Approximate values from a learned model for real and hypothetical materials:

Compound & Symmetry & Case & Functional & Lattice thermal conductivity [W/(m K)] \\
\hline
MgAl2Se2S2 & R-3m & at 300 K & ML-r2SCAN+rVV10 & 15.4 \\
orthorhombic EuSc2Se4 & Pnma & at 300 K & ML-r2SCAN+rVV10 & 2.56 \\
triclinic C6H6LaNO8S & P-1 & at 300 K & ML-r²SCAN & 1.79 \\
monoclinic Ca2Hf3O8 & C2/m & at 300 K & ML-r²SCAN & 7.3 \\